Within ML-r²SCAN with HSE06 band edges, Sn at the Si position in tetragonal BeCdSi2P4 (I-4, #82) (remark: further charges may be stable) is found to have a (0/+) charge transition level above the VBM of 0.04 eV.

N at the O position in monoclinic Ga4SiO8 (C2/m, #12) was studied in ML-r²SCAN with HSE06 band edges (remark: further charges may be stable), where its (0/+) charge transition level above the VBM equals 0.73 eV.

The Pt self-interstitial in rhombohedral PtSe2 (platinum diselenide) (R-3m, #166) was studied in ML-HSE (remark: further charges may be stable), where its (0/+) charge transition level above the VBM equals 0.45 eV.

Interstitial H in HgGa4As4Se (R3m) was studied in ML-HSE (remark: further charges may be stable), where its (0/+) charge transition level above the VBM equals 0.93 eV.

Y at the Hg position in tetragonal HgCu2SiTe4 (I-42m, #121) was studied in ML-r²SCAN+rVV10 with HSE06 band edges (remark: further charges may be stable), where its (0/+) charge transition level above the VBM equals 0.81 eV.

La on Ca's site in Ca3Te2Se (Cc) was studied in ML-r²SCAN+rVV10 with HSE06 band edges (remark: further charges may be stable), where its (0/+) charge transition level above the VBM equals 2.83 eV.

Within ML-HSE, Br at the Se position in trigonal ScAgSe2 (P-3m1, #164) (remark: further charges may be stable) is found to have a (0/+) charge transition level above the VBM of 1.46 eV.

A vacant Sb site in orthorhombic InMg2SbN4 (Pmn2_1, #31) was studied in ML-DD-RSH-CAM (remark: further charges may be stable), where its (0/+) charge transition level above the VBM equals 2.52 eV.

Within ML-HSE, Co on Nb's site in BiNbO4 (P-1) (remark: further charges may be stable) is found to have a (0/+) charge transition level above the VBM of 0.19 eV.

The Zn self-interstitial in orthorhombic In2ZnP2Te (Pmn2_1, #31) was studied in ML-r²SCAN+rVV10 with HSE06 band edges (remark: further charges may be stable), where its (0/+) charge transition level above the VBM equals 1.11 eV.

Cl on O's site in K3OI (Pm-3m) was studied in ML-r²SCAN+rVV10 with HSE06 band edges (remark: further charges may be stable), where its (0/+) charge transition level above the VBM equals 2.27 eV.

Within ML-HSE, a vacant Te site in hexagonal Ni3Cd2Al10Te20 (P-6m2, #187) (remark: further charges may be stable) is found to have a (0/+) charge transition level above the VBM of 0.54 eV.

Within ML-HSE, W at the Ta position in monoclinic LuTaO4 (lutetium tantalate) (C2/c, #15) (remark: further charges may be stable) is found to have a (0/+) charge transition level above the VBM of 3.78 eV.

Cl at the S position in monoclinic TiSc2SrS6 (C2/c, #15) was studied in ML-r²SCAN+rVV10 with HSE06 band edges (remark: further charges may be stable), where its (0/+) charge transition level above the VBM equals 1.63 eV.

Within ML-HSE, a vacant Sr site in orthorhombic Al8Y2SrC8 (Pba2, #32) (remark: further charges may be stable) is found to have a (0/+) charge transition level above the VBM of 0.07 eV.

I at the S position in orthorhombic Li3BS3 (lithium orthothioborate) (Pnma, #62) was studied in ML-r²SCAN with HSE06 band edges (remark: further charges may be stable), where its (0/+) charge transition level above the VBM equals 2.87 eV.

Within ML-r²SCAN with HSE06 band edges, a vacant S site in orthorhombic CrMgS4 (Cmcm, #63) (remark: further charges may be stable) is found to have a (0/+) charge transition level above the VBM of 0.81 eV.

Within ML-DD-RSH-CAM, a vacant H site in β-potassium tetrahydroborate (remark: further charges may be stable) is found to have a (0/+) charge transition level above the VBM of 5.05 eV.

C at the O position in monoclinic MoO3 (molybdic oxide) (P2_1/m, #11) was studied in ML-r²SCAN+rVV10 with HSE06 band edges (remark: further charges may be stable), where its (0/+) charge transition level above the VBM equals 2.57 eV.

Within ML-r²SCAN with HSE06 band edges, Sn on Ga's site in FeGa3 (P42/mnm) (remark: further charges may be stable) is found to have a (0/+) charge transition level above the VBM of 0.83 eV.

Within ML-HSE, Dy at the Ru position in trigonal RuTiBiO6 (P312, #149) (remark: further charges may be stable; 4f levels left out) is found to have a (0/+) charge transition level above the VBM of 0.19 eV.

I vacancy in YBi2O4I (P4/mmm) was studied in ML-DD-RSH-CAM (remark: further charges may be stable), where its (0/+) charge transition level above the VBM equals 2.55 eV.

Within ML-r²SCAN+rVV10 with HSE06 band edges, antisite B on the S sublattice in monoclinic Ag2B2SeS3 (C2, #5) (remark: further charges may be stable) is found to have a (0/+) charge transition level above the VBM of 0.56 eV.

Sr at the K position in tetragonal KHF2 (potassium hydrogen fluoride) (I4/mcm, #140) was studied in ML-r²SCAN with HSE06 band edges (remark: further charges may be stable), where its (0/+) charge transition level above the VBM equals 8.39 eV.